Neural-network predictions for known or invented materials (not simulated directly).

crystal  symmetry  functional  effective mass of electrons [m_0]
monoclinic La5Mo2O12  C2, no. 5  ML-r2SCAN+U  6.8
Ag2SnF6  P42/mnm  ML-r²SCAN  0.50
LaZn2PN4  I-42m  ML-HSE06 with spin-orbit coupling where it matters, over all directions  0.40
orthorhombic RbAgPu2S4  Cmcm, no. 63  ML-r²SCAN  4.9
orthorhombic TiRuCl6  Fdd2, no. 43  ML-r2SCAN+U+rVV10  6.4
Mg3Nb4O12F2  Pnma  ML-r²SCAN  1.79
orthorhombic In2S5  Cmc2_1, no. 36  ML-r2SCAN+rVV10  0.36
MgTa2O6  Pc  ML-r2SCAN+U  1.48
orthorhombic ErCo(CGe)6·4H2O  Cmcm, no. 63  ML-r2SCAN+rVV10  0.78
rhombohedral sodium hafnate  R-3, no. 148  ML-r²SCAN  0.51
monoclinic CdBeSe2  Cc, no. 9  ML-r2SCAN+rVV10  0.196
monoclinic K6U3Al4S6O12  C2/m, no. 12  ML-r²SCAN  18.5